ML-r²SCAN+rVV10 with HSE06 band edges gives I4/mmm Cs2HgO2(001) on P63/mmc Na3As(0001) a valence band lineup (Cs₂HgO₂ measured from Na₃As) of -2.40 eV.
ML-r2SCAN gives Mo₄VTa₅ (P4/mmm) a bulk modulus B0 of 220 GPa.